Rough figures, taken from calculations and perturbed at random.

When the H-Ca pair (H<sub>i</sub>–Ca<sub>Zr</sub>) in monoclinic ZrO<sub>2</sub> (P2<sub>1</sub>/c, monoclinic) (remark: the host may rearrange around Ca_Zr(0)) is treated with approximate DFT-HSE06, the binding energy of the complex for neutral defects (positive if bound) is 3.8 eV.
Evaluating the binding energy of the complex for neutral defects (positive if bound) for Nb on Mo's site next to Se on S's site in 2H-MoS2 (P63/mmc) with approximate DFT-HSE06 gives -0.23 eV.
For Hf on In's site next to Zn on In's site in bixbyite In2O3 (Ia-3), approximate DFT-HSE06 gives the binding energy of the complex for neutral defects (positive if bound) as about 2.42 eV.
For Cd on Ga's site next to S on N's site in wurtzite GaN (P63mc), approximate DFT-HSE06 gives the binding energy of the complex for neutral defects (positive if bound) as 3.30 eV.
For the vacancy-B pair (V<sub>C</sub>–B<sub>C</sub>) in 4H-SiC, approximate DFT-HSE06 gives the binding energy of the complex for neutral defects (positive if bound) as 2.07 eV.
For reference, the approximate DFT-HSE06 binding energy of the complex for neutral defects (positive if bound) for the vacancy-Y pair (V<sub>O</sub>–Y<sub>Zr</sub>) in zircon (ZrSiO<sub>4</sub>) is about 3.41 eV.
For the binding energy of the complex for neutral defects (positive if bound) for Y on Hf's site next to interstitial H in monoclinic HfO2 (P21/c), the approximate DFT-HSE06 value is about 5.52 eV.
Here the binding energy of the complex for neutral defects (positive if bound) for the Sn-In pair (Sn<sub>Ga</sub>–In<sub>Ga</sub>) in monoclinic Ga<sub>2</sub>O<sub>3</sub> is given by approximate DFT-HSE06 as about 0.01 eV.
